All results below come from a machine-learned surrogate that estimates what the named method would give; none is a calculation or measurement. Some random noise has been added.

The ML-predicted HSE data give the pair binding energy (positive means attraction) for neutral defects for an interstitial N atom neighboring substitutional Sr in diamond-cubic Ge as 2.0 eV.
As for a cluster of one Mg and two B substituted next to a vacancy in diamond cubic Si (Fd-3m), the vacancy-dopant cluster binding energy (amount by which the neutral cluster lies below all its isolated neutral parts) with ML-predicted HSE comes out at 3.6 eV.
Note that the ML-predicted HSE binding energy (positive if they attract) (between neutral defects) for substitutional Zr adjacent to interstitial Pt (Zr_{Ge}–Ptᵢ) in diamond-cubic Ge (Fd3̄m, #227) is about 2.4 eV.
The ML-predicted HSE value of the association energy (energy cost of separating the pair) for neutral pair from neutral constituents for the Mn_i-Co_i associate in diamond-cubic Ge (No. 227) is about 1.3 eV.
Density functional theory with ML-predicted HSE puts the complex binding energy (positive means attraction) for neutral pair from neutral constituents for Cu on Ge's site next to Y on Ge's site in diamond-cubic Ge (Fd-3m) at about 2.1 eV.
For Pt on Si's site next to Y on Si's site in diamond cubic Si (Fd-3m), the pair binding energy (neutral pair from neutral constituents, energy released on pairing) expected from ML-predicted HSE is 1.76 eV.
The short answer is that the ML-predicted HSE interstitial trapping energy for the complex formed when the B_i defect joins a vacancy decorated with one N on adjacent substitutional sites in germanium (remark: all defects neutral) is about 4.30 eV.
The ML-predicted HSE result for the incremental interstitial binding energy of the defect in diamond cubic silicon (Fd-3m) made by adding a single Au interstitial to a single Ge2V defect (remark: all defects neutral) is 5.50 eV.
Question: For an extra Mn atom between lattice sites attached to a vacant site bordered by one C in substitutional positions in diamond-cubic Ge (Fd-3m), what is the sequential binding energy (energy with which the preformed neutral cluster holds one further neutral interstitial) in ML-predicted HSE? Answer: 4.6 eV.
The ML-predicted HSE data give the binding energy of the complex (neutral pair from neutral constituents, positive if bound) for Pt on Ge's site next to Si on Ge's site in diamond-cubic Ge (Fd-3m) as 0.1 eV.
The value we adopt for the ML-predicted HSE total binding energy (energy released on assembling the neutral cluster from isolated neutral defects) of the vacancy-centred Zn2S2V cluster in Si-I is 8.87 eV.
The ML-predicted HSE functional places the binding energy Eb (> 0 is attractive) for neutral pair from neutral constituents for the (O(Si) + Al(i)) complex in zinc-blende SiGe (modeled as an ordered alloy) at 3.8 eV.
